These calculated values have been blurred a little, so none is exact

- m-HfO2, C-on-O substitution adjacent to a Sn-on-Hf substitution: approximate HSE06 (remark: the host may rearrange around C_O–Sn_Hf(+6); C_O–Sn_Hf(+6) may not be converged; the host may rearrange around C_O(+6); C_O(+6) may not be converged) pair binding energy (Fermi level at the host's own trapped hole's level, > 0 is attractive) -0.29 eV